Estimated by a model fitted to DFT

R-3m Sb(01-15) on P-6m2 GaSe(0001) was studied in surrogate r2SCAN+rVV10 (remark: this method failed a lab check: work of separation), where its work of separation equals 0.18 J/m².

fcc Al(100) on a cubic BaSnO₃(110) substrate was studied in surrogate r2SCAN+rVV10 (remark: this method failed a lab check: work of separation), where its work of separation equals 2.07 J/m².